- Nb0.8Sn0.2O2.4 glass: ML-r²SCAN+rVV10 (remark: a learned potential made the glass) formation energy -2.7 eV/atom
- hcp thallium(0001) on top of titanium disilicide (021) (Cmcm), coincidence cell 3: ML-r²SCAN+rVV10 (remark: this method failed a lab check) work of separation 1.3 J/m²